Estimates from a network trained on simulations for real and hypothetical materials (not simulated directly).

Crystal & Functional & Remark & Result \\
\hline
RbLaS2(10-14) on a copper gallium diselenide (110) substrate & ML-r2SCAN+rVV10 with HSE06 band edges & - & valence band offset ΔE$_{v}$ (positive if lower in CuGaSe$_{2}$) -1.2 eV \\
Sb$_{2}$Te$_{3}$(0001)/FeSi(110) heterojunction & ML-r2SCAN+rVV10 with HSE06 band edges & - & valence band offset ΔE$_{v}$ (positive if lower in FeSi) 0.4 eV \\
RbLuO$_{2}$(10$\bar{1}$4)/CaTe(100) heterojunction & ML-r2SCAN+rVV10 with HSE06 band edges & - & valence band offset ΔE$_{v}$ (positive if lower in CaTe) -1.9 eV \\
I-42m Zr3GeO8(001) on F-43m BN(110) & ML-r2SCAN+rVV10 with HSE06 band edges & - & valence band offset ΔE$_{v}$ (positive if lower in BN) -1.8 eV \\
R-3m KDyS2(0001) on C2/m Al2O3(100) & ML-r2SCAN+rVV10 with HSE06 band edges & 4f levels left out & valence band offset ΔE$_{v}$ (positive if lower in Al$_{2}$O$_{3}$) 5.2 eV \\
TiNiSn(110)/rhombohedral GeTe(11$\bar{2}$0) heterojunction & ML-r2SCAN+rVV10 with HSE06 band edges & - & valence band offset ΔE$_{v}$ (positive if lower in GeTe) -0.4 eV \\
GaS(0001)/ZnIn$_{2}$Se$_{4}$(001) heterojunction, fit 2 & ML-r2SCAN+rVV10 with HSE06 band edges & - & valence band offset ΔE$_{v}$ (positive if lower in ZnIn$_{2}$Se$_{4}$) -0.8 eV \\
R-3m NaInS2(10-14) on P63/m Ca5P3O12F(11-20) & ML-r2SCAN+rVV10 with HSE06 band edges & - & valence band offset ΔE$_{v}$ (positive if lower in Ca$_{5}$P$_{3}$O$_{12}$F) 1.9 eV \\
P-3m1 HfS2(0001) on Pm-3m SrTiO3(100) & ML-r2SCAN+rVV10 with HSE06 band edges & - & valence band offset ΔE$_{v}$ (positive if lower in SrTiO$_{3}$) -0.2 eV \\
Ca$_{3}$Ti$_{2}$O$_{7}$(100)/ZnSiAs$_{2}$(100) heterojunction & ML-r2SCAN+rVV10 with HSE06 band edges & - & valence band offset ΔE$_{v}$ (positive if lower in ZnSiAs$_{2}$) -2.5 eV \\
Cmc21 Al4CO4(010) on C2/m AlWO4(20-1) & ML-r2SCAN+rVV10 with HSE06 band edges & - & valence band offset ΔE$_{v}$ (positive if lower in AlWO$_{4}$) -0.7 eV \\
Fm-3m Mg2Si(111) on F-43m InP(111)A, fit 2 & ML-r2SCAN+rVV10 with HSE06 band edges & - & valence band offset ΔE$_{v}$ (positive if lower in InP) 0.5 eV \\
BaSe(100)/SrGeTeO$_{6}$(0001) heterojunction & ML-r2SCAN+rVV10 with HSE06 band edges & - & valence band offset ΔE$_{v}$ (positive if lower in SrGeTeO$_{6}$) 2.7 eV \\
CdAs$_{2}$(110)/Sb$_{2}$TeSe$_{2}$(0001) heterojunction & ML-r2SCAN+rVV10 with HSE06 band edges & - & valence band offset ΔE$_{v}$ (positive if lower in Sb$_{2}$TeSe$_{2}$) 0.6 eV \\
Pm-3m BaZrO3(100) on C2/m Ga2O3(100), fit 2 & ML-r2SCAN+rVV10 with HSE06 band edges & - & valence band offset ΔE$_{v}$ (positive if lower in Ga$_{2}$O$_{3}$) 0.4 eV \\
ZnRh$_{2}$O$_{4}$(111)/SrNiF$_{6}$(11$\bar{2}$0) heterojunction & ML-r2SCAN+rVV10 with HSE06 band edges & - & valence band offset ΔE$_{v}$ (positive if lower in SrNiF$_{6}$) 2.1 eV \\
CaP(10$\bar{1}$0)/TiO$_{2}$(110) [P4$_{2}$/mnm] heterojunction & ML-r2SCAN+rVV10 with HSE06 band edges & - & valence band offset ΔE$_{v}$ (positive if lower in TiO$_{2}$) 2.9 eV \\
P63mc GaN(10-10) on Pm-3m KZnF3(100) & ML-r2SCAN+rVV10 with HSE06 band edges & - & valence band offset ΔE$_{v}$ (positive if lower in KZnF$_{3}$) 2.3 eV \\
CaNb$_{2}$O$_{6}$(010)/c-BN(100) heterojunction & ML-r2SCAN+rVV10 with HSE06 band edges & - & valence band offset ΔE$_{v}$ (positive if lower in BN) -2.5 eV \\
Fd-3m C(111) on P63/m Ba4Ta2O9(10-10) & ML-r2SCAN+rVV10 with HSE06 band edges & - & valence band offset ΔE$_{v}$ (positive if lower in Ba$_{4}$Ta$_{2}$O$_{9}$) -0.3 eV \\
R-3m SrCN2(01-12) on P42/mnm TiO2(101), fit 3 & ML-r2SCAN+rVV10 with HSE06 band edges & - & valence band offset ΔE$_{v}$ (positive if lower in TiO$_{2}$) 0.5 eV \\
Pr$_{2}$O$_{2}$Te(103)/YScO$_{3}$(001) heterojunction & ML-r2SCAN+rVV10 with HSE06 band edges & 4f levels left out & valence band offset ΔE$_{v}$ (positive if lower in YScO$_{3}$) 2.2 eV \\
hexagonal MoTe$_{2}$(0001)/Ga$_{2}$AsP(100) [zincblende (110)] heterojunction & ML-r2SCAN+rVV10 with HSE06 band edges & - & valence band offset ΔE$_{v}$ (positive if lower in Ga$_{2}$AsP) 0.1 eV \\
BiNbO$_{4}$(010)/ZnSnF$_{6}$(01$\bar{1}$2) heterojunction & ML-r2SCAN+rVV10 with HSE06 band edges & - & valence band offset ΔE$_{v}$ (positive if lower in ZnSnF$_{6}$) 5.2 eV \\
Zn$_{3}$P$_{2}$(101)/rhombohedral Al$_{2}$O$_{3}$(0001) heterojunction & ML-r2SCAN+rVV10 with HSE06 band edges & - & valence band offset ΔE$_{v}$ (positive if lower in Al$_{2}$O$_{3}$) 3.5 eV \\
SrMg$_{2}$Bi$_{2}$(0001)/MgB$_{4}$(101) heterojunction, fit 3 & ML-r2SCAN+rVV10 with HSE06 band edges & - & valence band offset ΔE$_{v}$ (positive if lower in MgB$_{4}$) -0.2 eV \\
Li$_{2}$Se(110)/FeAs$_{2}$(101) heterojunction & ML-r2SCAN+rVV10 with HSE06 band edges & - & valence band offset ΔE$_{v}$ (positive if lower in FeAs$_{2}$) -1.4 eV \\
SrF$_{2}$(111)/Si(110) heterojunction, fit 3 & ML-r2SCAN+rVV10 with HSE06 band edges & - & valence band offset ΔE$_{v}$ (positive if lower in Si) -5.9 eV \\
SrHBr(001)/InGaAs$_{2}$(001) [zincblende (100)] heterojunction & ML-r2SCAN+rVV10 with HSE06 band edges & - & valence band offset ΔE$_{v}$ (positive if lower in InGaAs$_{2}$) -2.4 eV \\
Fm-3m KF(100) on Pca21 CoAsS(100), fit 2 & ML-r2SCAN+rVV10 with HSE06 band edges & - & valence band offset ΔE$_{v}$ (positive if lower in CoAsS) -2.1 eV \\
BaNiF$_{6}$(11$\bar{2}$0)/ferroelectric orthorhombic HfO$_{2}$(100) heterojunction & ML-r2SCAN+rVV10 with HSE06 band edges & - & valence band offset ΔE$_{v}$ (positive if lower in HfO$_{2}$) -2.3 eV \\
P-3m1 SnS2(0001) on R-3c Al2O3(01-12) & ML-r2SCAN+rVV10 with HSE06 band edges & - & valence band offset ΔE$_{v}$ (positive if lower in Al$_{2}$O$_{3}$) 0.8 eV \\